rhombohedral MgB9N [R-3m], C_N defect by ML-r²SCAN with HSE06 band edges (remark: further charges may be stable) → acceptor ionization energy (0/1-) 1.6 eV
orthorhombic ordered Na1.5Rb0.5O [Ibam], Sr_Na defect by ML-r²SCAN with HSE06 band edges (remark: further charges may be stable) → acceptor ionization energy (0/1-) 3.6 eV
cubic ordered ZnTe0.25Se0.75 [P-43m], N_Se defect by ML-r²SCAN+rVV10 with HSE06 band edges (remark: further charges may be stable) → acceptor ionization energy (0/1-) 0.1 eV
triclinic CsSnSe3 [P-1], Sb_Se defect by ML-HSE06 (remark: further charges may be stable) → acceptor ionization energy (0/1-) 1.5 eV
tetragonal ordered Mg0.5Cd0.5Se [P-4m2], Va_Cd defect by ML-HSE06 (remark: further charges may be stable) → acceptor ionization energy (0/1-) 1.1 eV
rhombohedral NaAu31S16 [R-3m], S_Au defect by ML-r²SCAN with HSE06 band edges (remark: further charges may be stable) → acceptor ionization energy (0/1-) 1.3 eV
orthorhombic CaCo2O4 [Pnma], Va_O defect by ML-r²SCAN with HSE06 band edges (remark: further charges may be stable) → acceptor ionization energy (0/1-) 2.4 eV
Li2O [Fm-3m], Hf on Li's site by ML-r²SCAN with HSE06 band edges (remark: further charges may be stable) → acceptor ionization energy (0/1-) 6.0 eV
monoclinic YP5 [P2_1/m], C_P defect by ML-DD-RSH-CAM (remark: further charges may be stable) → acceptor ionization energy (0/1-) 0.2 eV
triclinic Sr4Sn11NbO16 [P1], Nb_Sn defect by ML-r²SCAN with HSE06 band edges (remark: further charges may be stable) → acceptor ionization energy (0/1-) 1.2 eV
orthorhombic NaP [P2_12_12_1], C_P defect by ML-HSE06 (remark: further charges may be stable) → acceptor ionization energy (0/1-) 0.9 eV
cubic ordered GaSb0.75As0.25 [P-43m], C_Sb defect by ML-HSE06 (remark: further charges may be stable) → acceptor ionization energy (0/1-) 0.0 eV
monoclinic K3VO3S [P2_1/m], Cu_i defect by ML-r²SCAN with HSE06 band edges (remark: further charges may be stable) → acceptor ionization energy (0/1-) 3.8 eV
tetragonal BaZnSe2 [I-42d], Va_Zn defect by ML-HSE06 (remark: further charges may be stable) → acceptor ionization energy (0/1-) 0.6 eV
cubic Mg6GeO8 [Fm-3m], Zn_Mg defect by ML-r²SCAN with HSE06 band edges (remark: further charges may be stable) → acceptor ionization energy (0/1-) 6.2 eV
cubic PtIn6Rh2O9 [Fm-3m], Pt_Rh defect by ML-HSE06 (remark: further charges may be stable) → acceptor ionization energy (0/1-) 1.0 eV
monoclinic BiGeC2NH8S4 [P2_1], Si_N defect by ML-DD-RSH-CAM (remark: further charges may be stable) → acceptor ionization energy (0/1-) 2.2 eV
rhombohedral KCd2(BO3)Cl2 [R32], Va_K defect by ML-r²SCAN with HSE06 band edges (remark: further charges may be stable) → acceptor ionization energy (0/1-) 1.2 eV
monoclinic ordered MnGa0.5Al0.5SeS [C2], Va_Mn defect by ML-HSE06 (remark: further charges may be stable) → acceptor ionization energy (0/1-) 0.8 eV
LiAgHfCl6 [P-31c], interstitial Cl by ML-HSE06 (remark: further charges may be stable) → acceptor ionization energy (0/1-) 1.4 eV
monoclinic La4Ta6Bi2O21F6 [C2/m], F_i defect by ML-HSE06 (remark: further charges may be stable) → acceptor ionization energy (0/1-) 0.9 eV
orthorhombic GeO2 [Pbcn], Cl_O defect by ML-r²SCAN with HSE06 band edges (remark: further charges may be stable) → acceptor ionization energy (0/1-) 4.1 eV
tetragonal Cs4AmO5 [I4], Li_Cs defect by ML-HSE06 (remark: further charges may be stable) → acceptor ionization energy (0/1-) 2.0 eV
LaZnAsO [P4/nmm], C on As's site by ML-r²SCAN with HSE06 band edges (remark: further charges may be stable) → acceptor ionization energy (0/1-) 0.3 eV